# Neural-network predictions for real and hypothetical materials (not first-principles results)

## As₆Y₅Zr (Pmmm), (112) slab
ML-RPBE results
RPBE adsorption energy of H: 0.31 eV

## Ta₃Te₄ (P6₃/m), (10-10) slab
an ML model of the study of adsorption in HSE06+D4 (starting from r²SCAN's structures) results
NH₃ adsorption energy (HSE06+D4): -1.58 eV

## C₃GaHf₅In (P6₃/mmc), (21-30) slab
an ML model of the study of adsorption in HSE06+D4 (starting from r²SCAN's structures) results
HSE06+D4 adsorption energy of hydrogen: -1.08 eV

## MnZn₂ (Pnma), (210) slab
ML-RPBE results
RPBE adsorption energy of H: -0.08 eV